## CsLa7Al4Si4As2Te2 [R-3m, #166]
ML-r2SCAN+rVV10 results
shear modulus μ: 37.6 GPa